Estimates, from a fitted model

Each compound, then its ML-estimated fundamental gap [electron-volts]
NdSeS is 1.54
CsClO2 (No. 138) is 3.59
Mg0.1Sr0.9H2 is 3.64
EuScW2O9 (Pnma) is 3.71
AlCdGaS4 is 3.70
KSm(CO3)2 is 5.76
Dy4TiS4O4 is 0.96
Cd0.93Cu0.07S is 2.20